Machine-learning estimates, not calculations

crystal; symmetry; system; method; result
Y2O3; Ia-3; vacancy-assisted W on Y sites (with V_Y) in charge state 0, bixbyite; ML-r2SCAN; migration barrier 3.26 eV
monoclinic HfO2; -; +2 state of Ru_int; estimated r2SCAN; hopping barrier for long-range diffusion 3.62 eV
BN; F-43m; vacancy-mediated Ca diffusion, zinc-blende, on B's site, paired with a vacancy of B, charge -4; ML-r2SCAN; kinetic barrier to long-range diffusion 3.39 eV
bixbyite Sc2O3; -; interstitial Sn atom in the 0 charge state; surrogate HSE06; diffusion barrier 1.18 eV
zircon, ZrSiO4; -; Sn_i with charge +4; ML-estimated r2SCAN; migration energy 1.3 eV
fluorite-type CoSi2; -; vacancy-mediated Nb_Si (V_Si partner); surrogate r2SCAN; migration barrier 2.11 eV
BAs; F-43m; Zr migration by the interstitial mechanism, zinc-blende, charge +1; estimated HSE06; migration barrier 2.84 eV
GaN; -; Cl_N bound to a nearest-neighbour N vacancy, q = +3, wurtzite; estimated r2SCAN; migration barrier 3.95 eV